## amorphous (In2O3)0.46(SiO2)0.35(ZnO)0.19
ML-r2SCAN+rVV10 results
remark: a learned potential made the glass
E-modulus: 96 GPa

## amorphous Fe72Bi20Si8
ML-r2SCAN results
remark: a learned potential made the glass; the modulus is about 15% above a fully relaxed glass's
E-modulus: 83 GPa

## amorphous Al0.59Zr0.31Hf0.05Y0.05O0.754N0.617
ML-r2SCAN+rVV10 results
remark: a learned potential made the glass
E-modulus: 160 GPa

## amorphous (HfO2)0.544(Al2O3)0.183(TiO2)0.272
ML-r2SCAN+rVV10 results
remark: a learned potential made the glass
E-modulus: 147 GPa

## amorphous Hf50B44O6 (2.881 g/cc)
ML-r2SCAN+rVV10 results
remark: a learned potential made the glass
E-modulus: 266 GPa

## amorphous Nb52Si36P12
ML-r2SCAN results
remark: a learned potential made the glass; the modulus is about 15% above a fully relaxed glass's
E-modulus: 185 GPa

## Fe77Mo8B15 glass
ML-r2SCAN results
remark: a learned potential made the glass; the modulus is about 15% above a fully relaxed glass's
E-modulus: 163 GPa

## amorphous La58Ti33Cu9 oxide
ML-r2SCAN+rVV10 results
remark: a learned potential made the glass
E-modulus: 89 GPa

## amorphous (ZnO)0.455(SnO2)0.409(Ga2O3)0.136
ML-r2SCAN+rVV10 results
remark: a learned potential made the glass
E-modulus: 115 GPa

## amorphous (MgO)0.6(ZrO2)0.4
ML-r2SCAN+rVV10 results
remark: a learned potential made the glass
E-modulus: 133 GPa

## amorphous Pd35Ti8B42N15
ML-r2SCAN results
remark: a learned potential made the glass; the modulus is about 15% above a fully relaxed glass's
E-modulus: 125 GPa

## amorphous (SnO2)0.497(SiO2)0.349(In2O3)0.058(ZnO)0.095
ML-r2SCAN+rVV10 results
remark: a learned potential made the glass
E-modulus: 96 GPa

## amorphous (ZnO)0.708(In2O3)0.242(SiO2)0.05
ML-r2SCAN+rVV10 results
remark: a learned potential made the glass
E-modulus: 98 GPa

## amorphous (ZnO)0.795(In2O3)0.187(Ga2O3)0.018
ML-r2SCAN+rVV10 results
remark: a learned potential made the glass
E-modulus: 97 GPa

## amorphous Si90N10 (2.382 g/cc)
ML-r2SCAN+rVV10 results
remark: a learned potential made the glass
E-modulus: 124 GPa

## amorphous Al58Co34Mg8 oxide
ML-r2SCAN+rVV10 results
remark: a learned potential made the glass
E-modulus: 138 GPa